{"formula": "BaCaGa2Cu2S6", "sg": "I-42d", "xc": "ML-HSE06 hybrid DFT", "estimated energy band gap [eV]": 2.73}
{"formula": "KRb2Mo3O6F9", "sg": "P3m1", "xc": "ML-HSE06 hybrid DFT", "estimated energy band gap [eV]": 5.15}
{"formula": "Sr2Mg4Cr3Cl18", "sg": "C2/m", "xc": "ML-HSE06 hybrid DFT", "estimated energy band gap [eV]": 3.02}
{"formula": "Na2Pb3Br8", "sg": "C2/m", "xc": "ML-HSE06 hybrid DFT", "estimated energy band gap [eV]": 3.82}
{"formula": "C20H12N2O8", "sg": "P-1", "xc": "ML-HSE06 hybrid DFT", "estimated energy band gap [eV]": 3.00}
{"formula": "KCd2MnO4(OH)4", "sg": "P-1", "xc": "ML-GW (G0W0@HSE06)", "estimated energy band gap [eV]": 3.58}
{"formula": "CaMg3Te4", "sg": "I-42m", "xc": "ML-HSE06 hybrid DFT", "estimated energy band gap [eV]": 3.31}
{"formula": "Cs3Ta(O2)4", "sg": "I-42m", "xc": "ML-DD-r²SCANH with spin-orbit coupling", "estimated energy band gap [eV]": 7.58}
{"formula": "KRh3Br7Cl9", "sg": "P1", "xc": "ML-HSE06 hybrid DFT", "estimated energy band gap [eV]": 0.88}
{"formula": "Na2ZrU2(C2O4)6·4H2O", "sg": "P-1", "xc": "ML-HSE06 hybrid DFT", "estimated energy band gap [eV]": 2.93}
{"formula": "Sr2AlUO6", "sg": "Fm-3m", "xc": "ML-HSE06 hybrid DFT", "estimated energy band gap [eV]": 4.11}
{"formula": "HgIn2Se2Br3", "sg": "C2", "xc": "ML-HSE06 hybrid DFT", "estimated energy band gap [eV]": 2.22}